Surrogate-model predictions

A nearest-neighbor Co$_{\mathrm{i}}$–Nb$_{\mathrm{Ga}}$ pair in InGaZnO$_{4}$ in P2/m, #10 (an ordered alloy) was studied in ML-predicted HSE (remark: shallow levels aren't counted), where its transition level below conduction band (+2/+1) equals 0.07 eV.
Sb on Ge's site next to interstitial Cl in rutile GeO2 in P42/mnm was studied in ML-HSE (remark: shallow levels aren't counted), where its transition level above valence band (+2/0) equals 2.54 eV.
A nearest-neighbor Re$_{\mathrm{Ca}}$–B$_{\mathrm{Ca}}$ pair in fluorite CaF$_{2}$ was studied in ML-predicted HSE (remark: shallow levels aren't counted), where its transition level above valence band (-1/-2) equals 8.34 eV.
A nearest-neighbor V$_{\mathrm{Hf}}$–Se$_{\mathrm{O}}$ pair in monoclinic HfO$_{2}$ in P2$_{1}$/c, #14 was studied in ML-estimated HSE, where its binding energy (positive if they attract) (between neutral defects) equals 5.86 eV.
A nearest-neighbor Ti$_{\mathrm{Al}}$–C$_{\mathrm{O}}$ pair in theta-Al$_{2}$O$_{3}$ was studied in estimated HSE, where its binding energy (positive if they attract) (C_O(+2) + Ti_Al(+1) → C_O–Ti_Al(+3)) equals -0.79 eV.
Within ML-predicted HSE, interstitial Cu next to interstitial O in alpha-quartz SiO2 in P3221 (remark: shallow levels aren't counted) is found to have a transition level above valence band (-1/-3) of 7.68 eV.
A nearest-neighbor S$_{\mathrm{P}}$–Ga$_{\mathrm{P}}$ pair in InP was studied in estimated HSE, where its binding energy (positive if they attract) (Ga_P(+1) + S_P(+1) → Ga_P–S_P(+2)) equals -0.09 eV.
Within estimated HSE, a nearest-neighbor Sc$_{\mathrm{Si}}$–Cl$_{\mathrm{C}}$ pair in 4H-SiC is found to have a binding energy (positive if they attract) (Cl_C(+2) + Sc_Si(-1) → Cl_C–Sc_Si(+1)) of 1.81 eV.
Within ML-estimated r²SCAN, Se migration by the interstitial mechanism in TiO2 in P42/mnm (rutile, charge +6) is found to have a migration barrier of 1.14 eV.
Within ML-HSE, a nearest-neighbor O$_{\mathrm{i}}$–Sr$_{\mathrm{Si}}$ pair in β-Si$_{3}$N$_{4}$ is found to have a binding energy (positive if they attract) (Sr_Si(-2) + O_i(0) → Sr_Si–O_i(-2)) of 1.3 eV.
Nb on Ga's site next to interstitial H in wurtzite GaN in P63mc was studied in ML-HSE, where its binding energy (positive if they attract) (Nb_Ga(+1) + H_i(-1) → Nb_Ga–H_i(0)) equals 1.46 eV.
Within ML-estimated HSE, interstitial Fe next to interstitial H in zinc-blende ZnS in F-43m (remark: shallow levels aren't counted) is found to have a transition level above valence band (0/-1) of 2.94 eV.
Within ML-HSE, a nearest-neighbor Se$_{\mathrm{C}}$–B$_{\mathrm{C}}$ pair in diamond (C) is found to have a binding energy (positive if they attract) (Fermi level at the conduction band's bottom) of 0.47 eV.
A nearest-neighbor Cr$_{\mathrm{i}}$–As$_{\mathrm{O}}$ pair in monoclinic ZrO$_{2}$ in P2$_{1}$/c, #14 was studied in ML-predicted HSE, where its binding energy (positive if they attract) (between neutral defects) equals 2.38 eV.
Within surrogate HSE, a nearest-neighbor Li$_{\mathrm{Si}}$–C$_{\mathrm{N}}$ pair in Si$_{2}$N$_{2}$O in Cmc2$_{1}$, #36 is found to have a binding energy (positive if they attract) (C_N(-1) + Li_Si(-2) → C_N–Li_Si(-3)) of -0.59 eV.
Cr interstitial migration in ZnTe (q=+1) was studied in ML-estimated HSE, where its migration barrier equals 0.37 eV.